Estimates from a network trained on simulations for known or invented materials (not simulated directly)

1. Mg2RuSi2 (C2/m): ML-HSE06 estimated Eg 0.00 eV